Predictions of a model fitted to DFT for known or invented materials (not calculations).

According to ML-DFT-r2SCAN, the (10-10) surface of La3AgSiS7 in P63 (from the bulk band edges) has an ionization potential of 5.58 eV.